Estimates, from a fitted model

For each compound: ML-estimated volume per atom V₀ [Å³]; ML-estimated thermal conductivity [W/(m K)]
AlCu2O7Sr2Y, 12.6, 3.3
Na6Ni4C6O19, 10.4, 3.4
Cu4Ni7F22, 11.1, 5.0
Ba3CuNb2O9 (barium copper niobate), 13.6, 2.2
GdBCo3, 12.6, 14
Li2CSBrNO4, 15.2, 1.5
YPtAs, 19.9, 9
PSbPbS4, 25, 0.80